Machine-learning estimates for real and hypothetical materials:

an ML model of a dielectric-dependent hybrid + SOC run on β-Al0.75In0.25GaO3/β-Al0.5In0.25Ga1.25O3 on β-Al0.25Ga1.75O3(010) (remark: this method failed a lab check) finished: valence band step from β-Al0.5In0.25Ga1.25O3 to β-Al0.75In0.25GaO3 = -0.1 eV
an ML model of a dielectric-dependent hybrid + SOC run on Sr0.5Pb0.5HfO3/Sr0.5Pb0.5ZrO3 heterojunction, strained to Ba0.5Pb0.5SnO3 (001) (remark: this method failed a lab check) finished: valence band step from Sr0.5Pb0.5ZrO3 to Sr0.5Pb0.5HfO3 = -0.1 eV
an ML model of a dielectric-dependent hybrid + SOC run on β-Ga2O3/β-Al0.25Ga1.75O3 heterojunction, strained to β-Al1.25In0.25Ga0.5O3 (010) (remark: this method failed a lab check) finished: valence band step from β-Al0.25Ga1.75O3 to β-Ga2O3 = 0.0 eV
an ML model of a dielectric-dependent hybrid + SOC run on BiAl0.75Sc0.25O3/PbZrO3 heterojunction, strained to SrTiO3 (001) (remark: this method failed a lab check) finished: valence band step from PbZrO3 to BiAl0.75Sc0.25O3 = -0.2 eV
an ML model of a dielectric-dependent hybrid + SOC run on Sr0.5Pb0.5Zr0.75Ti0.25O3/BaHf0.75Sn0.25O3 heterojunction, strained to CaTiO3 (001) (remark: this method failed a lab check) finished: valence band step from BaHf0.75Sn0.25O3 to Sr0.5Pb0.5Zr0.75Ti0.25O3 = 1.5 eV
an ML model of a dielectric-dependent hybrid + SOC run on β-Al0.5In0.25Ga1.25O3/β-Al1.25In0.25Ga0.5O3 heterojunction, strained to β-Al0.25In0.5Ga1.25O3 (001) (remark: this method failed a lab check) finished: valence band step from β-Al1.25In0.25Ga0.5O3 to β-Al0.5In0.25Ga1.25O3 = 0.3 eV
an ML model of a dielectric-dependent hybrid + SOC run on LaLuO3/PbZrO3 heterojunction, strained to Ba0.5Pb0.5HfO3 (001) (remark: this method failed a lab check) finished: valence band step from PbZrO3 to LaLuO3 = -0.4 eV
an ML model of a dielectric-dependent hybrid + SOC run on PbTiO3/BaHf0.5Sn0.5O3 heterojunction, strained to KTa0.75Sb0.25O3 (001) (remark: this method failed a lab check) finished: valence band step from BaHf0.5Sn0.5O3 to PbTiO3 = 1.5 eV
an ML model of a dielectric-dependent hybrid + SOC run on PbTiO3/KSbO3 heterojunction, strained to NdGaO3 (001) (remark: this method failed a lab check) finished: valence band step from KSbO3 to PbTiO3 = 1.7 eV
an ML model of a dielectric-dependent hybrid + SOC run on β-AlIn0.5Ga0.5O3/β-Al0.5In0.5GaO3 heterojunction, strained to β-Al0.75Ga1.25O3 (001) (remark: this method failed a lab check) finished: valence band step from β-Al0.5In0.5GaO3 to β-AlIn0.5Ga0.5O3 = -0.2 eV
an ML model of a dielectric-dependent hybrid + SOC run on KNb0.75Sb0.25O3/PbHf0.25Ti0.75O3 heterojunction, strained to BiAl0.5Sc0.5O3 (001) (remark: this method failed a lab check) finished: valence band step from PbHf0.25Ti0.75O3 to KNb0.75Sb0.25O3 = -1.4 eV
an ML model of a dielectric-dependent hybrid + SOC run on PbZrO3/LaGa0.75Sc0.25O3 heterojunction, strained to SrHf0.75Ti0.25O3 (001) (remark: this method failed a lab check) finished: valence band step from LaGa0.75Sc0.25O3 to PbZrO3 = 0.9 eV
an ML model of a dielectric-dependent hybrid + SOC run on β-Lu2O3/β-Al1.5In0.5O3 on β-Ga2O3(001) (remark: this method failed a lab check) finished: valence band step from β-Al1.5In0.5O3 to β-Lu2O3 = 0.9 eV
an ML model of a dielectric-dependent hybrid + SOC run on PbSnO3/NaSbO3 heterojunction, strained to SrTiO3 (001) (remark: this method failed a lab check) finished: valence band step from NaSbO3 to PbSnO3 = 1.4 eV
an ML model of a dielectric-dependent hybrid + SOC run on SrZr0.5Ti0.5O3/CaSnO3 heterojunction, strained to PbSnO3 (001) (remark: this method failed a lab check) finished: valence band step from CaSnO3 to SrZr0.5Ti0.5O3 = 0.5 eV
an ML model of a dielectric-dependent hybrid + SOC run on KNbO3/LaLuO3 heterojunction, strained to NdGaO3 (001) (remark: this method failed a lab check) finished: valence band step from LaLuO3 to KNbO3 = -0.6 eV